Crystal & Space group & Case & Theory & Remark & Result \\
\hline
Pb$_{5}$Cd$_{7}$Ag$_{2}$Nb$_{2}$S$_{4}$(0001) surface & P3m1, #156 & - & ML-DFT (r2SCAN) & - & surface energy 0.30 J/m2 \\
Rb2HgSnTeSe3 & Cm & - & ML-r2SCAN+rVV10 & without LO-TO splitting & top optical phonon 242 cm-1 \\
SrAg2S2 & P-3m1 & S migration by the vacancy mechanism, charge: -2, path: the easiest & ML-HSE06 on a learned potential's paths & - & migration barrier 1.03 eV \\
Be$_{0.9}$Lu$_{0.1}$O$_{0.64}$N$_{0.27}$ on a 4H-SiC substrate & - & - & ML-r2SCAN with hybrid band edges & a learned potential made the glass; this method failed a lab check & electron barrier 1.29 eV \\
ZnCaCu$_{4}$Ge$_{2}$S$_{8}$ & P$\bar{4}$2m, #111 & - & ML-HSE06 with spin-orbit coupling where it matters, averaged at 300 K, over all directions & - & mean hole mass in HSE06 0.98 mₑ \\
Ge12H12I3Pt2Sb & P-1 & - & ML-r2SCAN+rVV10 & - & mean electron mass 0.43 m_e \\
In$_{0.0625}$Al$_{0.9375}$Sb/In$_{0.75}$Al$_{0.25}$As, pseudomorphic on AlSb(001) & - & - & ML-HSE06 + SOC & this method failed a lab check & hole barrier from the first layer into the second 0.19 eV \\
SnAlGaTa$_{5}$(001) surface & Fmmm, #69 & - & ML-DFT (r2SCAN) & - & work function 4.28 eV \\
Sn$_{2}$RhAg(041) surface & Cmcm, #63 & - & ML-DFT (r2SCAN) & - & work function 4.36 eV \\
In$_{5}$Ge$_{2}$Te(100) surface & I4/mcm, #140 & - & ML-DFT (r2SCAN) & - & work function 4.12 eV \\
Pb$_{3}$Ca$_{2}$O$_{8}$(31$\bar{1}$) surface & C2/m, #12 & - & ML-DFT (r2SCAN) & - & surface energy 0.77 J/m2 \\
tetragonal CuGaS$_{2}$(110)/orthorhombic LaAsTe(001) junction & - & - & ML-r2SCAN+rVV10 & this method failed a lab check & work of separation 0.71 J/m² \\
Hf2Mn12P7 & Pmmn & P migration by the vacancy mechanism, path: the easiest & ML-r2SCAN on a learned potential's paths & - & migration barrier 1.21 eV \\
BiTiO3I & P1 & (-221) surface & ML-r2SCAN+rVV10 & - & ionization energy 6.36 eV \\
amorphous Sn57Ga36Zn7 oxide & - & - & ML-r2SCAN+rVV10 & a learned potential made the glass & formation energy -1.82 eV/atom \\
Fe$_{6}$CdBa$_{2}$Te$_{12}$ & P2/m, #10 & - & ML-r2SCAN+rVV10 & - & mean electron mass 2.53 m_e \\
orthorhombic gadolinium orthoferrite(120) surface & - & - & ML-r2SCAN+U & - & surface energy 1.40 J/m2 \\
ZrPt$_{3}$–CdS(0001) interface & - & - & ML-DFT (r2SCAN) & - & interface energy 0.95 J/m² \\
cubic Ag(100)/cubic NbRh$_{3}$(100) junction & - & - & ML-r2SCAN+rVV10 & this method failed a lab check & work of separation 3.11 J/m² \\
PuSm$_{2}$Ce$_{3}$Sr$_{4}$N$_{10}$ & P1, #1 & - & ML-DFT (r2SCAN) & - & electronic permittivity 8.8 \\
WYCa$_{2}$O$_{6}$ & C2/m, #12 & - & ML-hybrid DFT (HSE06) & - & electronic permittivity 4.21 \\
MgIn4S7 & P-3m1 & - & ML-r2SCAN+rVV10 & - & predicted band gap 1.09 eV \\
Nd$_4$FeOSe$_6$ & P6$_3$mc, hexagonal & - & ML-hybrid DFT (HSE06) & - & electronic permittivity 7.15 \\
GaAs/In$_{0.6875}$Al$_{0.3125}$P, pseudomorphic on GaAs$_{0.5625}$Sb$_{0.4375}$(110) & - & - & ML-HSE06 + SOC & this method failed a lab check & hole barrier from the first layer into the second 0.65 eV \\